Learned estimates of DFT results for possibly hypothetical materials.

[ML-DFT (r2SCAN)] RhRu3Ga6Al5La2 [Cmcm]: ΔHf = -0.69 eV atom⁻¹
[ML-r2SCAN with HSE06's shift] amorphous Te15As15In8Se62 (remark: a learned potential made the glass; this method failed a lab check): estimated band gap energy by the Tauc method = 1.18 eV
[ML-DFT (r2SCAN)] crystalline Ti3YN4 on amorphous ZrO2 (remark: a learned potential made the glass; this method failed a lab check): Φm,eff = 3.57 eV
[ML-r2SCAN+rVV10] Mo7MnBa7NaO32 [P-4]: ΔHf = -2.63 eV atom⁻¹
[ML-r2SCAN+rVV10] Al–Ti–Zn–P–O glass (16.8 at.% Al, 11.3 at.% Ti, 9.4 at.% Zn, 1.6 at.% P and 61 at.% O) (remark: a learned potential made the glass): modulus of elasticity = 120 GPa
[an ML model of the study of adsorption in HSE06 (starting from r2SCAN+rVV10's structures)] Zn2Cu10Sb4S13 [I-42m], (110)-oriented surface: E_ads of CO (HSE06) = -0.63 eV
[ML-r2SCAN+rVV10] W–Hf–O glass (16.7 at.% W, 11.1 at.% Hf and 72.2 at.% O) (remark: a learned potential made the glass): density = 6.46 g/cm^3
[ML-r2SCAN+U+rVV10] MnAgI3 [C2/m]: conduction-band effective mass = 0.72 m_e